Machine-learning estimates, not calculations

| Compound | Method | Work of interfacial separation [J/m²] |
|---|---|---|
| hexagonal thulium(10-10) on top of inverse perovskite Ti3AlN(100) | ML-r2SCAN+rVV10 | 2.6 |
| rhombohedral CaGa2As2(10-14) on top of trigonal barium antimonate (11-20) | ML-r2SCAN+rVV10 | 1.1 |